Estimates, from a fitted model

For each compound: ML-estimated energy gap [eV]; ML-estimated Young's modulus [GPa]; ML-estimated formation enthalpy per atom [eV/atom]; ML-estimated average atomic volume [Å³]; ML-estimated Debye temperature [K]
Mg2.25Ca0.75As2: 1.70 90 -1.0 23.1 371
HoCo3B4O12: 2.71 200 -2.3 9.36 588
Ba3AlPSe7: 2.32 44 -1.5 29.3 194
As2Be3 [I4_1/acd]: 1.49 140 -0.29 14.40 517
Sr0.95Ca0.05NbNO2: 2.00 230 -2.5 13.18 476
RbAlTe2: 2.61 23 -1.0 36.0 144
Li2Zr(SbSe3)2: 1.02 47 -0.9 24.2 213
Ce2SiSO4 [Pbcm]: 2.97 140 -3.4 15.30 401